Estimates from a network trained on simulations for known or invented materials (not calculations)

When LiLaNH [P4/nmm, No. 129] is calculated with ML-HSE, the predicted least direct gap is 1.53 eV.